We used a machine-learned model to estimate what the named method would give for every value below; these are not calculations or measurements. Some random noise has been added.

The ML-predicted HSE06 result for the binding energy E_b (neutral defects, positive if bound) of interstitial Pd next to interstitial W in zinc-blende SiGe (F-43m, an ordered alloy) is about 0.69 eV.
In the case of the Hf-Cl pair (Hfᵢ–Clᵢ) in Si (elemental silicon), the E_b (neutral pair from neutral constituents, positive if bound) from ML-predicted HSE06 is 0.8 eV.
Here the interstitial trapping energy for the complex formed when zinc at an interstitial site joins a vacancy with four Ga on neighbouring lattice sites in Si (remark: all defects neutral) is given by ML-predicted HSE06 as 2.8 eV.
The ML-predicted HSE06 result for the incremental interstitial binding energy of the vacancy-dopant cluster AlV in diamond-cubic Ge (Fd-3m) with one hydrogen atom in an interstitial position attached (remark: all defects neutral) is about 2.0 eV.
Within ML-predicted HSE06, the E_b for neutral defects (energy cost of separating the pair) for Cr on Ge's site next to Mo on Ge's site in diamond-cubic Ge (Fd-3m) comes to 1.7 eV.
In ML-predicted HSE06, the E_bind (positive = bound) for neutral pair from neutral constituents associated with the Zr_i-Ta_i associate in zincblende Si0.5Ge0.5 (F-43m, ordered mixed crystal) is 1.5 eV.
